TiCr2 on CdS(000-1); ML-DFT (r2SCAN); interfacial energy -0.34 J m⁻²
Al4SnO7 (Pmn21), (210) surface; ML-DFT (r2SCAN); valence band maximum below the vacuum level 6.72 eV
ordered ZnSe₀.₇₅S₀.₂₅ (R3m, no. 160), aluminum replacing zinc (Al_Zn); ML-hybrid DFT (HSE06) (remark: further charges may be stable); charge-state transition level (0/+1) referenced to the VBM 2.47 eV
Cd₀.₂₅Mg₀.₇₅S₀.₉₃₇₅Se₀.₀₆₂₅/MgSSe (Se content 18.75%), pseudomorphic on GaAs(110); ML-HSE06 + spin-orbit coupling (remark: this method failed a lab check); hole barrier from Cd₀.₂₅Mg₀.₇₅S₀.₉₃₇₅Se₀.₀₆₂₅ into MgS₀.₈₁₂₅Se₀.₁₈₇₅ 0.12 eV
Ag₃NbO₆(010) slab (P-1, no. 2); ML-DFT (r2SCAN); valence band maximum below the vacuum level 6.29 eV
Na₂Li₂HgTeO₆ (Pc, no. 7); ML-DFT (r2SCAN); K_0 74 GPa
C₅H₈FNO₂ (P2₁2₁2₁, no. 19); ML-DFT (r2SCAN); electronic contribution to the dielectric constant from r2SCAN 2.35
Na₄CdI₂Br₄ (P1, no. 1); ML-r2SCAN and r2SCAN+rVV10; static ε_r 6.7